Estimated by a model fitted to DFT

1. Si, substitutional palladium complexed with an interstitial vanadium atom: ML-HSE E_bind for Pd(Si)′ + vanadium(i)^{•} -> (Pd(Si)–vanadium(i))^{×} (positive = bound) 1.47 eV
2. AlAs, diffusion of interstitial tantalum, q=+2: ML-r²SCAN migration barrier 1.9 eV